## amorphous Si38.9Al2O15.4N43.7
ML-r2SCAN+rVV10 results
remark: a learned potential made the glass
density ρ: 2.9 g cm⁻³